Estimates, from a fitted model

For each compound: ML-estimated band gap E_g [eV]; ML-estimated formation enthalpy [eV/atom]; ML-estimated Debye temperature [kelvins]
Cu2GeSe2.77S0.23 is 1.0 -0.30 254
Al0.97Ga0.03H3 is 4.0 -0.01 720
NaNdS3 is 2.4 -1.64 257
Pb0.03Sn0.97S0.81 is 1.1 -0.45 212
Mn0.04Sn0.96O2 is 3.7 -1.98 549
Ga4PtO8 [C2/m] is 3.1 -1.85 483
Na2ReH9 is 5.4 -0.18 330
Bi2Te1.44Se1.56 is 0.23 -0.22 173
OsTiSe is 1.2 -0.67 294
KZrFeO4 is 2.3 -2.66 450
SrLaCuS3 [Pnma] is 2.4 -1.95 283
GaV4S7.52Se0.48 is 0.25 -1.05 386
K3Ge7Ga3O20 is 4.9 -2.09 431
TaTl2AgSe4 is 1.7 -0.54 112
LaIn2Ge4Ir4 is 0.21 -0.59 283
In4Tl2Te7 is 1.0 -0.40 140
K3VSe4 is 1.8 -1.14 159
Rb1.96K0.04NaFeCl6 is 2.2 -1.81 212
La4N1.6O0.4Te2Se is 1.7 -2.08 208
BiH6N2Cl3 is 3.2 -0.56 214
Tl2SnGeSe4 is 1.2 -0.38 139
KNbS2O7 is 3.7 -1.98 303
CuAl0.3Ga0.7Te2 is 1.5 -0.39 227
KLuTe2 is 2.5 -1.53 182